crystal & symmetry & functional & imaginary dielectric function ε_2 (interband only) at 1.5 eV \\
\hline
LaY9Pt2 & I41/amd & ML-r²SCAN & 24 \\